# Surrogate-model predictions for materials that may not exist (not simulated directly)

When DyZn2Rh3 (I4/mmm) is calculated with ML-r2SCAN meta-GGA, the bulk resistivity at room temperature is 17.7 μΩ cm.
When GaInSeS2 (P-4m2, tetragonal) is calculated with ML-r²SCAN+rVV10, the bulk modulus K is 38.7 GPa.